# Properties predicted by machine learning for known or invented materials

[ML-GGA-PBEsol] monoclinic Pt2Te3Se(010) surface (space group C2/m): work function φ = 4.86 eV